Machine-learning estimates, not calculations

Hf(10-10) grown on hexagonal NbN(10-10); ML-predicted r²SCAN+rVV10; W_sep 3.8 J m-2
Cr3C(010) grown on Sr2TiO4(110); ML-predicted r²SCAN+rVV10 (remark: this method failed a lab check: work of separation); W_sep 2.3 J m-2
NbIr(110) grown on BiOF(001); ML-predicted r²SCAN+rVV10 (remark: this method failed a lab check: work of separation); W_sep 1.2 J m-2
TaGe2(10-10) grown on YCu5(10-10); ML-predicted r²SCAN+rVV10; W_sep 3 J m-2
P63/mmc Ru(10-10) on R-3m PdCoO2(01-12); ML-predicted r²SCAN+rVV10; W_sep 3.1 J m-2
Al(111) on Ta-ended TaN(10−12) (tungsten carbide structure); ML-predicted r²SCAN+rVV10 (remark: this method has passed no lab check, and failed one on pairs that react); W_sep 3.3 J m-2
Fm-3m Ac(111) on Pnma LaYO3(100); ML-predicted r²SCAN+rVV10 (remark: this method failed a lab check: work of separation); W_sep 1.4 J m-2
Sr3BiN(110) grown on cubic CuI(110); ML-predicted r²SCAN+rVV10; W_sep 0.6 J m-2
TiB2(0001) grown on Ta2N(0001); ML-predicted r²SCAN+rVV10; W_sep 8.9 J m-2
Pm-3m PrMg(111) on P63/mmc Ti3Al(0001); ML-predicted r²SCAN+rVV10; W_sep 2.6 J m-2
Cd2GeAs4(001) grown on Li3N(10-10); ML-predicted r²SCAN+rVV10; W_sep 0.5 J m-2
TiSi2(010) (Fddd) grown on CuBS2(103); ML-predicted r²SCAN+rVV10 (remark: this method failed a lab check: work of separation); W_sep 1.6 J m-2